Compound & Symmetry & Theory & Shear elastic modulus [GPa] \\
\hline
Ni$_2$PtBi$_2$ & P4/n, tetragonal & ML-r²SCAN & 24 \\